Estimates, from a fitted model

ML-estimated lattice parameter c [Å]
K₂Sb₂B₂O₇ (P321) is 7.19
Li5Ga2 (R-3m) is 18.64
Cs4CaNi3F12 (R-3m) is 17.92
Lu₀.₄Yb₀.₆VO₄ (I4₁/amd) is 6.28
LaV₀.₉₅Ta₀.₀₅O₄ (I4₁/a) is 11.53
Hf0.4Zr0.6SiO4 (I41/amd) is 6.15
BaNi2As1.98P0.02 (I4/mmm) is 12.41
Dy₂Ga₄NiGe₂ (I4/mmm) is 15.76